Estimates, from a fitted model

# ML-estimated Debye temperature θ_D [kelvin]; ML-estimated rigidity modulus [gigapascals]; ML-estimated bulk modulus B [GPa]; ML-estimated formation enthalpy [eV/atom]
Ba₆Se₅Te 198 22.2 39.1 -2.28
DyMg₂.₉₄Cd₀.₀₆ 307 26.2 44.6 -0.11
AgGe2As3 252 27.8 68 0.00
Nd₂Pt₁₅Si₂ 244 67 208 -0.63
Co₄.₈₅Y₀.₁₅Ir₂ 384 101 219 0.00
GeH10S2I4F4 140 3.94 8.5 -0.77
Ta0.95Nb0.05C 600 221 345 -0.74
As₂S₂Sn [I4/mmm, No. 139] 224 19.1 30.5 -0.32
Y₀.₉₄Ce₀.₀₆B₅.₇ 692 80 168 -0.47
CaCu₃Ru₄S₁₂ 349 45.1 118 -0.65
BLi₂Ni₃ 392 48.1 114 -0.22
Sr2MnFeO6 478 74 147 -2.43
Co₄Sn₁₃Sr₃ 243 34.2 69 -0.33
PSb [P6₃/mmc, No. 194] 260 29.5 41.7 -0.04
Al2Ni7Ag 397 68 164 -0.30
Ge₃NiSc₂ 377 55 108 -0.77